| crystal | symmetry | system | functional | remark | result |
|---|---|---|---|---|---|
| Lu6Sc5AlO18 | Cm, no. 8 | - | ML-DFT-r2SCAN | - | mean lattice thermal conductivity with one isotope of each element at 300 K by the Boltzmann equation in r2SCAN 8.1 W/(m K) |
| rhombohedral ZnSnF6(01-12) on a monoclinic SrBi2O4(100) substrate | - | - | ML-r2SCAN+rVV10 with HSE06 band edges | - | valence offset (film less substrate) -5.44 eV |
| ZnBeI2 (011) surface | Pmma, no. 51 | - | ML-r2SCAN+rVV10 | - | ionization energy 5.29 eV |
| Ga impurity in Pt at T = 400 K | - | - | ML-DFT-r2SCAN | - | free energy of segregation to grain boundaries -0.13 eV |
| La8RuRh5 | I-4 | - | ML-DFT-r2SCAN | - | plasma frequency 2.17 eV |
| ML Bi2Se3 supported on Sb(0001) | - | - | ML-r2SCAN+rVV10 with HSE06 band edges | this method failed a lab check | electron barrier -0.72 eV |
| ZrTiVSe4 (010) surface | Imm2, no. 44 | - | ML-r2SCAN+rVV10 | - | surface energy 0.74 J/m² |
| Ca2GaBr (100) surface | P2_1/m, no. 11 | - | ML-r2SCAN+rVV10 | - | surface energy 0.47 J/m² |
| a-Pt0.43Ti0.27B0.24Cr0.06 | - | - | ML-DFT-r2SCAN | a learned potential made the glass; the modulus is about 15% above a fully relaxed glass's | Young's modulus 147 GPa |
| KBaCu2B2S6 | P1 | - | ML-DFT-HSE06 | without LO-TO splitting | highest zone-center phonon 864 cm⁻¹ |
| SrVF7 | P21/m | (010) surface, from the bulk band edges | ML-DFT-HSE06 | - | ionization energy 10.84 eV |
| P4/mbm V3B2(100) on I-42d GeO2(110) | - | - | ML-r2SCAN+rVV10 with HSE06 band edges | this method failed a lab check | electron barrier 0.89 eV |
| melt-quenched amorphous Ge0.44Te0.25Se0.22Sb0.09 | - | - | ML-r2SCAN+rVV10 | a learned potential made the glass | Young's modulus 30.0 GPa |
| CaNi6Sn6 | P6/mmm, no. 191 | - | ML-DFT-r2SCAN | - | predicted band gap 0.00 eV |
| Ni(111) on BaO(001) (rock salt structure) | - | - | ML-r2SCAN+rVV10 with HSE06 band edges | - | electron barrier 1.43 eV |
| amorphous As23Sb32Ge19Se26 | - | - | ML-DFT-HSE06 | a learned potential made the glass | predicted gap without tail states 1.44 eV |